Values estimated by a neural network for real and hypothetical materials

[ML-r2SCAN] NaAgFe2S4 (P21): r2SCAN-calculated ε_inf = 7.44
[ML-r²SCAN+rVV10] non-crystalline tin-silicon-antimony-tellurium (3 at.% Sn, 10 at.% Si, 12 at.% Sb and 75 at.% Te) (remark: a learned potential made the glass): energy of formation = 0.04 eV/atom
[ML-r2SCAN] Rh, dilute Si impurity: ΔH_sol (elemental solute reference) = -1.57 eV
[ML-r²SCAN with HSE06 band edges] Al2O3 (Pbcn), Br on O's site, in the growth that favours it most (remark: further charges may be stable): formation energy (EF = Eg/2) = 4.35 eV
[ML-r2SCAN] Mo2Co2Sn3 (C2/m): heat of formation = 0.15 eV/atom
[ML-r2SCAN] Pu21S8 (P63mc), (21-30) surface: surface energy γ = 1.01 J/m2
[ML-r²SCAN+rVV10] Hg9O2F14 (P-3): elastic shear modulus = 18.0 GPa
[ML-r2SCAN] largely disordered TaY on amorphous HfSiO4 with 4.5 O/nm² between them (remark: a learned potential made the glass): unrelaxed W_sep = 2.90 J/m2